Output of a DFT surrogate for real and hypothetical materials:

Be1 O3 Ti1 in Ibam, no. 72 by ML-r²SCAN, quasi-harmonic to first order -> direction-averaged linear expansion coefficient αL(300 K) computed with the r2SCAN functional 2 ×10⁻⁶ K⁻¹
Ag2 Na1 Te2 in P-3m1, no. 164 by ML-DFT-r2SCAN -> shear modulus of elasticity 8 GPa
(100) O12 Rb2 Se1 Ta1 Te1 V1 surface in Pmm2, no. 25, from the bulk band edges by ML-DFT-r2SCAN -> E_vac − E_VBM 6.7 eV
Cl2 Cr6 Cu2 H8 S2 in P-1, no. 2 by ML-r²SCAN+rVV10 -> predicted energy band gap 0.7 eV